Estimates, from a fitted model

compound | ML-estimated formation enthalpy per atom [eV/at.]
BaBi2PO5, -2.1
potassium silver telluride (KAgTe), -0.70
dysprosium zinc arsenide (DyZn9As7), -0.41
PPtF9, -2.1
Ti0.94Si0.06ZrF6.5, -3.7
AgSn2COF5, -1.8
Ag3HC4O7, -0.8
Eu-Yb compound EuYb3, -0.09